Neither calculated nor measured, every value below is a machine-learned model's estimate of what the named method would find. Some random noise has been added.

The short answer is that the ML-predicted HSE06 hybrid DFT binding energy Eb (isolated defects minus complex) for neutral pair from neutral constituents for Be on Si's site next to Co on Si's site in diamond cubic Si (Fd-3m) is 0.4 eV.
The ML-predicted HSE06 hybrid DFT data give the neutral-interstitial binding energy for a dopant-vacancy complex of composition P2V in diamond-cubic germanium with the Hf interstitial attached as about 3.5 eV.
The ML-predicted HSE06 hybrid DFT value of the interstitial trapping energy for an interstitial B atom attached to a vacant site bordered by four Zn in substitutional positions in diamond-cubic germanium (Fd-3m) (remark: all defects neutral) is 2.4 eV.
The entry for interstitial Fe next to interstitial Mn in diamond-cubic Ge (Fd-3m) records the ML-predicted HSE06 hybrid DFT association energy (positive = bound) for neutral pair from neutral constituents as 2.2 eV.
The predicted pairing energy (neutral defects, energy cost of separating the pair) for Cu on Si's site next to Ta on Si's site in zinc-blende SiGe (F-43m, an ordered alloy), using ML-predicted HSE06 hybrid DFT, is about 0.9 eV.
System: a vacant site bordered by three Sb in substitutional positions in diamond-cubic germanium (No. 227) with Ta at an interstitial site attached; functional: ML-predicted HSE06 hybrid DFT; incremental binding energy (separate cluster and interstitial minus the combined complex, all neutral): about 2.0 eV.
Question: For a pair made of an interstitial copper atom and an interstitial iron atom in zinc-blende Si0.5Ge0.5 (an ordered alloy), what is the E_bind (energy released on pairing) for neutral defects in ML-predicted HSE06 hybrid DFT? Answer: 0.7 eV.
Estimated complex binding energy for neutral pair from neutral constituents (positive = bound) for the complex formed by Al on the Si site and Ba on the Si site in zinc blende GeSi (F-43m, no. 216, an ordered alloy) (ML-predicted HSE06 hybrid DFT): 0.6 eV.
Checked the ML-predicted HSE06 hybrid DFT binding energy (positive if they attract) (between neutral defects) for Cr on Ge's site next to Sc on Si's site in zinc-blende SiGe (F-43m, an ordered alloy) and got 1.8 eV.
Note on a single Ru interstitial trapped by a monovacancy with one Ga substituted in its first shell in diamond-cubic germanium: attachment energy (one extra neutral interstitial joining a neutral cluster, positive if bound) with ML-predicted HSE06 hybrid DFT is 3.7 eV.
For a vacancy of Ge next to Al on Si's site in zinc-blende SiGe (F-43m, an ordered alloy), the binding energy (> 0 is attractive) for neutral pair from neutral constituents expected from ML-predicted HSE06 hybrid DFT is about 1.0 eV.
Within the ML-predicted HSE06 hybrid DFT approximation, the overall binding energy for a vacancy decorated with three Si and one Te on adjacent substitutional sites in diamond-cubic Ge (Fd-3m, No. 227) (remark: all defects neutral) takes the value 3.2 eV.
In the ML-predicted HSE06 hybrid DFT description of substitutional Ni neighboring substitutional Y in diamond cubic Si, the binding energy (positive if they attract) (between neutral defects) is 1.88 eV.
For Be on Si's site next to interstitial S in zinc-blende SiGe (F-43m, an ordered alloy), the ML-predicted HSE06 hybrid DFT binding energy for neutral pair from neutral constituents (energy cost of separating the pair) is about 1.5 eV.
The ML-predicted HSE06 hybrid DFT number for the interstitial-to-cluster binding energy of the dopant-decorated vacancy B3V in diamond-cubic Ge (Fd-3m, No. 227) with Nb at an interstitial site attached (remark: all defects neutral) is 4.4 eV.
The association energy for neutral defects (positive means attraction) obtained with ML-predicted HSE06 hybrid DFT for a Ni–Au defect pair (Ni_Si–Auᵢ) in zinc blende SiGe (an ordered alloy) is 0.9 eV.
